Machine-learning estimates, not calculations

[surrogate r2SCAN+rVV10] Mo5Ge3(101)/SnO2(101) (remark: this method failed a lab check: work of separation): work of separation (WoS) = 2.85 J/m^2
[surrogate r2SCAN+rVV10] Fd-3m MgAl2O4(110) on I-42d ZnSnP2(110): work of separation (WoS) = 1.03 J/m^2
[surrogate r2SCAN+rVV10] WP2(111)/KHoS2(10-14) (remark: this method failed a lab check: work of separation): work of separation (WoS) = 1.04 J/m^2
[surrogate r2SCAN+rVV10] P-3m1 Ta2C(10-10) on I4/mmm TiAl3(101): work of separation (WoS) = 5.41 J/m^2
[surrogate r2SCAN+rVV10] CoO(100)/SiC(100) [F-43m]: work of separation (WoS) = 2.35 J/m^2
[surrogate r2SCAN+rVV10] ZrB2(10-11)/MgSe2(110) (remark: this method failed a lab check: work of separation): work of separation (WoS) = 1.95 J/m^2
[surrogate r2SCAN+rVV10] Au(111)/Gd2BiO2(001): work of separation (WoS) = 2.61 J/m^2
[surrogate r2SCAN+rVV10] Ca2ZnN2(001)/PtS(110): work of separation (WoS) = 1.27 J/m^2